Properties predicted by machine learning for known or invented materials (not calculations):

K₂Mn₂Si₃O₉ [Pc] / ML-r²SCAN (remark: without LO-TO splitting) / highest phonon wavenumber at q = 0 (without LO–TO splitting) 1061 cm^-1
Hf₆Zn₃Co₄SiNi₂As₂ [Fd3̄m] / ML-r²SCAN (remark: without LO-TO splitting) / highest phonon wavenumber at q = 0 (without LO–TO splitting) 328 cm^-1
Ca₉Hf₂Si₃MoO₂₀ [P3] / ML-r²SCAN (remark: without LO-TO splitting) / highest phonon wavenumber at q = 0 (without LO–TO splitting) 988 cm^-1
Zn₂InAsN₄ [Pc] / ML-r²SCAN (remark: without LO-TO splitting) / highest phonon wavenumber at q = 0 (without LO–TO splitting) 773 cm^-1
Be₄TeS₃ [Pmn2₁] / ML-r2SCAN+rVV10 (remark: without LO-TO splitting) / highest phonon wavenumber at q = 0 (without LO–TO splitting) 649 cm^-1
MgIn2Se4 [I-42m] / ML-r2SCAN+rVV10 (remark: without LO-TO splitting) / highest phonon wavenumber at q = 0 (without LO–TO splitting) 298 cm^-1
BiLuO₃ [Cc] / ML-r2SCAN+D4 (remark: without LO-TO splitting) / highest phonon wavenumber at q = 0 (without LO–TO splitting) 648 cm^-1
Cs₂LiIrH₆ [P3̄m1] / ML-r²SCAN (remark: without LO-TO splitting) / highest phonon wavenumber at q = 0 (without LO–TO splitting) 1932 cm^-1
BaNi₃O₄ [Cmmm] / ML-PBEsol+U (remark: without LO-TO splitting) / highest phonon wavenumber at q = 0 (without LO–TO splitting) 623 cm^-1
PdTa₂O₇ [P2₁2₁2] / ML-r²SCAN (remark: without LO-TO splitting) / highest phonon wavenumber at q = 0 (without LO–TO splitting) 905 cm^-1
ScMoN₃ [R3] / ML-r²SCAN (remark: without LO-TO splitting) / highest phonon wavenumber at q = 0 (without LO–TO splitting) 863 cm^-1
niobium oxyphosphate [P3̄1m] / ML-r²SCAN (remark: without LO-TO splitting) / highest phonon wavenumber at q = 0 (without LO–TO splitting) 1176 cm^-1
Ba₄CrTaO₈ [Cmmm] / ML-r2SCAN+U (remark: without LO-TO splitting) / highest phonon wavenumber at q = 0 (without LO–TO splitting) 746 cm^-1
Ir₄Pd [I4/m] / ML-r²SCAN (remark: without LO-TO splitting) / highest phonon wavenumber at q = 0 (without LO–TO splitting) 200 cm^-1
Ag₃ZnGa₂ [Pbam] / ML-r²SCAN (remark: without LO-TO splitting) / highest phonon wavenumber at q = 0 (without LO–TO splitting) 202 cm^-1
AlCl3 [Cmcm] / ML-r2SCANh (remark: without LO-TO splitting) / highest phonon wavenumber at q = 0 (without LO–TO splitting) 450 cm^-1
NaK(ClO₄)₂ [P2₁/m] / ML-r2SCANh (remark: without LO-TO splitting) / highest phonon wavenumber at q = 0 (without LO–TO splitting) 1221 cm^-1
C₃F [R3̄m] / ML-r²SCAN (remark: without LO-TO splitting) / highest phonon wavenumber at q = 0 (without LO–TO splitting) 1503 cm^-1
MgTiZn2O6 [R3] / ML-r²SCAN (remark: without LO-TO splitting) / highest phonon wavenumber at q = 0 (without LO–TO splitting) 757 cm^-1
KTlSnSe₅ [I4/mcm] / ML-r2SCAN+rVV10 (remark: without LO-TO splitting) / highest phonon wavenumber at q = 0 (without LO–TO splitting) 271 cm^-1
Ag2ZnSnTe4 [Cmc21] / ML-r2SCAN+rVV10 (remark: without LO-TO splitting) / highest phonon wavenumber at q = 0 (without LO–TO splitting) 193 cm^-1
CsKSe3 [Cmc21] / ML-r2SCAN+rVV10 (remark: without LO-TO splitting) / highest phonon wavenumber at q = 0 (without LO–TO splitting) 247 cm^-1
La₃Y₄MnN₆O₃ [Pnma] / ML-r²SCAN (remark: without LO-TO splitting) / highest phonon wavenumber at q = 0 (without LO–TO splitting) 657 cm^-1
RbCsSbF₅ [Cmcm] / ML-HSE06 (remark: without LO-TO splitting) / highest phonon wavenumber at q = 0 (without LO–TO splitting) 547 cm^-1